A fitted model's guesses for real and hypothetical materials

ML-r2SCAN+rVV10 run on P63/mmc Hf(0001) on P63mc AlN(11-20) (remark: this method failed a lab check) finished: ideal work of separation (W_sep) = 2.88 J m⁻²
ML-r2SCAN+rVV10 run on LiCl(100) [Fm3̄m]/KMgH₃(100) [Pm3̄m] interface (remark: this method failed a lab check) finished: ideal work of separation (W_sep) = 0.30 J m⁻²
ML-r2SCAN+rVV10 run on TiAl(110) [P4/mmm]/AlGaN₂(100) [Pmc2₁] [wurtzite (11-20)] interface (remark: this method failed a lab check) finished: ideal work of separation (W_sep) = 2.67 J m⁻²
ML-r2SCAN+rVV10 run on MgV₂O₆(101̄) [C2/m]/Cr₅B₃(001) [I4/mcm] interface (remark: this method failed a lab check) finished: ideal work of separation (W_sep) = 3.28 J m⁻²
ML-r2SCAN+rVV10 run on Fm-3m TbAs(100) on Fd-3m Ge(110) (remark: this method failed a lab check) finished: ideal work of separation (W_sep) = 0.99 J m⁻²
ML-r2SCAN+rVV10 run on BaWO₄(001) [I4₁/a]/TlInSe₂(110) [I4/mcm] interface (remark: this method failed a lab check) finished: ideal work of separation (W_sep) = 0.31 J m⁻²
ML-r2SCAN+rVV10 run on Au₂O₃(110) [Fdd2]/SrZnF₄(001) [I4₁/a] interface (remark: this method failed a lab check) finished: ideal work of separation (W_sep) = 1.21 J m⁻²
ML-r2SCAN+rVV10 run on Cs(100) [Im3̄m]/MgCN₂(011̄2) [R3̄m] interface (remark: this method failed a lab check) finished: ideal work of separation (W_sep) = 0.18 J m⁻²
ML-r2SCAN+rVV10 run on Fm-3m KI(110) on P6/mmm NdGa2(10-11) (remark: this method failed a lab check) finished: ideal work of separation (W_sep) = 0.50 J m⁻²
ML-r2SCAN+rVV10 run on Ru(0001) [P6₃/mmc]/Cr(110) [Im3̄m] interface (remark: this method failed a lab check) finished: ideal work of separation (W_sep) = 5.74 J m⁻²
ML-r2SCAN+rVV10 run on PtSn(101̄1) [P6₃/mmc]/MgO(100) [Fm3̄m] interface (remark: this method failed a lab check) finished: ideal work of separation (W_sep) = 0.88 J m⁻²
ML-r2SCAN+rVV10 run on Mo(111) [Im3̄m]/Cs₂PtC₂(101̄0) [P3̄m1] interface (remark: this method failed a lab check) finished: ideal work of separation (W_sep) = 0.89 J m⁻²
ML-r2SCAN+rVV10 run on ThRh₃(100) [Pm3̄m]/AcH₂(110) [Fm3̄m] interface (remark: this method failed a lab check) finished: ideal work of separation (W_sep) = 3.19 J m⁻²
ML-r2SCAN+rVV10 run on R-3c IrF3(01-12) on Fm-3m Au(100) (remark: this method failed a lab check) finished: ideal work of separation (W_sep) = 1.29 J m⁻²
ML-r2SCAN+rVV10 run on CaO₂(001) [I4/mmm]/PbTe(100) [Fm3̄m] interface, fit 2 (remark: this method failed a lab check) finished: ideal work of separation (W_sep) = 0.40 J m⁻²
ML-r2SCAN+rVV10 run on TbMg(111) [Pm3̄m]/WSi₂(001) [I4/mmm] interface (remark: this method failed a lab check) finished: ideal work of separation (W_sep) = 3.59 J m⁻²
ML-r2SCAN+rVV10 run on PrOBr(001) [P4/nmm]/Ba₃P₂O₈(0001) [R3̄m] interface (remark: this method failed a lab check) finished: ideal work of separation (W_sep) = 0.23 J m⁻²
ML-r2SCAN+rVV10 run on P21/m HfSe3(001) on Cmc21 Si2N2O(110) (remark: this method failed a lab check) finished: ideal work of separation (W_sep) = 0.37 J m⁻²
ML-r2SCAN+rVV10 run on GaAs(110) [F4̄3m]/Ta₃N₅(110) [Cmcm] interface (remark: this method failed a lab check) finished: ideal work of separation (W_sep) = 0.83 J m⁻²
ML-r2SCAN+rVV10 run on HfGe₂(010) [Cmcm]/ErAs(100) [Fm3̄m] interface (remark: this method failed a lab check) finished: ideal work of separation (W_sep) = 1.61 J m⁻²
ML-r2SCAN+rVV10 run on CaO(100) [Fm3̄m]/InF₃(011̄2) [R3̄c] interface (remark: this method failed a lab check) finished: ideal work of separation (W_sep) = 0.61 J m⁻²
ML-r2SCAN+rVV10 run on Si₃Ge(110) [P4̄m2] [diamond structure (100)]/Mo(110) [Im3̄m] interface (remark: this method failed a lab check) finished: ideal work of separation (W_sep) = 3.81 J m⁻²
ML-r2SCAN+rVV10 run on Ti₅Si₄(001) [P4₁2₁2]/SrCO₃(101) [Pnma] interface (remark: this method failed a lab check) finished: ideal work of separation (W_sep) = 1.09 J m⁻²
ML-r2SCAN+rVV10 run on I41/amd HfSiO4(110) on F-43m InSb(110) (remark: this method failed a lab check) finished: ideal work of separation (W_sep) = 0.40 J m⁻²